SiSe3 (No. 2), substitutional P on the Si site (P_Si), in the growth that favours it most
functional: ML-r2SCAN with HSE06 band edges
remark: further charges may be stable
formation energy with Fermi level in mid gap: 0.82 eV